Surrogate-model predictions

[ML-estimated HSE06] GaN, O interstitial neighboring a Fe interstitial: binding energy E_b (isolated defects minus complex) for (Fe_i-O_i)¹⁻ formed from Fe_i¹⁺ + O_i²⁻ = 1.64 eV
[surrogate HSE06] alpha-Al2O3 in R-3c, rhombohedral, Ge-for-Al substitution neighboring a Be-for-Al substitution: binding energy E_b (isolated defects minus complex) for (Be_Al-Ge_Al)²⁺ formed from Be_Al¹⁺ + Ge_Al¹⁺ = -0.12 eV
[ML-estimated HSE06] monoclinic HfO2 in P21/c, monoclinic, N interstitial neighboring an In-for-Hf substitution: binding energy E_b (isolated defects minus complex) for (In_Hf-N_i)²⁺ formed from In_Hf¹⁻ + N_i³⁺ = 1.35 eV